Surrogate-model predictions

1. carbon in Fd3̄m, #227, (Cd_C–Hᵢ) defect complex: ML-estimated HSE06 hybrid DFT binding energy for (Cd_C–Hᵢ)⁻¹ formed from Cd_C⁻¹ + Hᵢ⁰ (positive = bound) 3.41 eV